Task: estimate the ML-r2SCAN+rVV10 with HSE06 band edges result for monolayer WSe₂/ZrSiS (remark: this method failed a lab check).
Answer: electron barrier height 1.35 eV

Task: estimate the ML-r2SCAN+rVV10 with HSE06 band edges result for monolayer MoSSe (S side down)/Ti(112̄0) (remark: this method failed a lab check).
Answer: electron barrier height 1.09 eV

Q: What does ML-r2SCAN+rVV10 with HSE06 band edges give for monolayer PtS2 on Nb2CS2 (remark: this method failed a lab check)?
A: The electron barrier height is 1.42 eV.

Task: estimate the ML-r2SCAN+rVV10 with HSE06 band edges result for monolayer GaTe on VTe2 (remark: this method failed a lab check).
Answer: electron barrier height 1.21 eV

Task: estimate the ML-r2SCAN+rVV10 with HSE06 band edges result for monolayer TiS3 on Pd(110) (remark: this method failed a lab check).
Answer: electron barrier height 0.35 eV

Task: estimate the ML-r2SCAN+rVV10 with HSE06 band edges result for monolayer WSSe (S side down)/Tl(101̄0) (remark: this method failed a lab check).
Answer: electron barrier height 0.24 eV

Task: estimate the ML-r2SCAN+rVV10 with HSE06 band edges result for monolayer Sb₂Te₃/Ca₂N (remark: this method failed a lab check).
Answer: electron barrier height -0.28 eV

Q: What does ML-r2SCAN+rVV10 with HSE06 band edges give for monolayer PdS₂/Ir(111) (remark: this method failed a lab check)?
A: The electron barrier height is 0.75 eV.

Q: What does ML-r2SCAN+rVV10 with HSE06 band edges give for monolayer GeS/Bi(0001) (remark: this method failed a lab check)?
A: The electron barrier height is 1.06 eV.

Task: estimate the ML-r2SCAN+rVV10 with HSE06 band edges result for monolayer InSe/Bi(011̄2) (remark: this method failed a lab check).
Answer: electron barrier height 0.22 eV

Q: What does ML-r2SCAN+rVV10 with HSE06 band edges give for monolayer α-In₂Se₃ (octahedral In down)/VSe₂ (remark: this method failed a lab check)?
A: The electron barrier height is -0.03 eV.

Q: What does ML-r2SCAN+rVV10 with HSE06 band edges give for monolayer α-In₂Se₃ (octahedral In down)/CoSi₂(111) (remark: this method failed a lab check)?
A: The electron barrier height is -0.38 eV.

Q: What does ML-r2SCAN+rVV10 with HSE06 band edges give for monolayer WSSe (S side down)/NiSi₂(111) (remark: this method failed a lab check)?
A: The electron barrier height is 0.54 eV.

Task: estimate the ML-r2SCAN+rVV10 with HSE06 band edges result for monolayer PdSe₂/Pb(110) (remark: this method failed a lab check).
Answer: electron barrier height 0.66 eV

Task: estimate the ML-r2SCAN+rVV10 with HSE06 band edges result for monolayer BiOCl/Ti₃C₂Cl₂ (remark: this method failed a lab check).
Answer: electron barrier height -0.02 eV

Task: estimate the ML-r2SCAN+rVV10 with HSE06 band edges result for monolayer SnS/Zn(0001) (remark: this method failed a lab check).
Answer: electron barrier height 0.89 eV

Q: What does ML-r2SCAN+rVV10 with HSE06 band edges give for monolayer SnSe on 1T-TaS2 (remark: this method failed a lab check)?
A: The electron barrier height is 1.49 eV.

Task: estimate the ML-r2SCAN+rVV10 with HSE06 band edges result for monolayer PbI₂/Zn(101̄0) (remark: this method failed a lab check).
Answer: electron barrier height 0.01 eV

Task: estimate the ML-r2SCAN+rVV10 with HSE06 band edges result for monolayer MoSSe (S side down)/HfN(100) (remark: this method failed a lab check).
Answer: electron barrier height 0.36 eV

Task: estimate the ML-r2SCAN+rVV10 with HSE06 band edges result for monolayer InSe/NiTe₂ (remark: this method failed a lab check).
Answer: electron barrier height 0.55 eV

Task: estimate the ML-r2SCAN+rVV10 with HSE06 band edges result for monolayer BiOBr/Td-WTe₂ (remark: this method failed a lab check).
Answer: electron barrier height -0.16 eV

Task: estimate the ML-r2SCAN+rVV10 with HSE06 band edges result for monolayer HfS2 on NiTe2 (remark: this method failed a lab check).
Answer: electron barrier height 0.28 eV

Task: estimate the ML-r2SCAN+rVV10 with HSE06 band edges result for monolayer TiS3 on Rh(110) (remark: this method failed a lab check).
Answer: electron barrier height 0.24 eV

Q: What does ML-r2SCAN+rVV10 with HSE06 band edges give for monolayer WS₂/Cu(100) (remark: this method failed a lab check)?
A: The electron barrier height is 0.64 eV.

Task: estimate the ML-r2SCAN+rVV10 with HSE06 band edges result for monolayer Sb2Te3 on NiAl(110) (remark: this method failed a lab check).
Answer: electron barrier height -0.26 eV

Task: estimate the ML-r2SCAN+rVV10 with HSE06 band edges result for monolayer MoSSe (Se side down)/Ti₂CCl₂ (remark: this method failed a lab check).
Answer: electron barrier height 1.10 eV

Task: estimate the ML-r2SCAN+rVV10 with HSE06 band edges result for monolayer PtTe₂/NbC(100) (remark: this method failed a lab check).
Answer: electron barrier height 0.50 eV

Q: What does ML-r2SCAN+rVV10 with HSE06 band edges give for monolayer MoS2 on Ru(11-20) (remark: this method failed a lab check)?
A: The electron barrier height is 0.95 eV.

Q: What does ML-r2SCAN+rVV10 with HSE06 band edges give for monolayer GaS/Al(110) (remark: this method failed a lab check)?
A: The electron barrier height is 0.48 eV.

Task: estimate the ML-r2SCAN+rVV10 with HSE06 band edges result for monolayer MoS₂/NbS₂ (remark: this method failed a lab check).
Answer: electron barrier height 1.74 eV

Task: estimate the ML-r2SCAN+rVV10 with HSE06 band edges result for monolayer GeS on Ag(110) (remark: this method failed a lab check).
Answer: electron barrier height 0.79 eV

Q: What does ML-r2SCAN+rVV10 with HSE06 band edges give for monolayer h-BN/Pt(110) (remark: this method failed a lab check)?
A: The electron barrier height is 2.89 eV.